Estimates for ideal, clean interfaces

Ce(001)/BaO(110) interface | ML-predicted r2SCAN+rVV10 (remark: this method failed a lab check: a work of adhesion's change between two substrates) | interfacial work of separation 1.6 J/m²
Pm-3m ZrRu(110) on Pm-3m LaZn(111) | ML-predicted r2SCAN+rVV10 | interfacial work of separation 2.84 J/m²
Ti2InN(0001)/Ir(100) interface | ML-predicted r2SCAN+rVV10 | interfacial work of separation 7.04 J/m²
Fm-3m PtSn2(110) on Im-3m W(110) | ML-predicted r2SCAN+rVV10 | interfacial work of separation 3.32 J/m²
Nd2O2S(0001)/Ca3BiN(110) interface | ML-predicted r2SCAN+rVV10 | interfacial work of separation 0.64 J/m²
P63mc CdSe(10-10) on Fm-3m CaTe(100) | ML-predicted r2SCAN+rVV10 | interfacial work of separation 0.45 J/m²
MgCu2(110)/Lu2Ti2O7(110) interface | ML-predicted r2SCAN+rVV10 (remark: this method failed a lab check: work of separation) | interfacial work of separation 1.16 J/m²
CuGaS2(110)/RbHoO2(10-14) interface | ML-predicted r2SCAN+rVV10 | interfacial work of separation 0.64 J/m²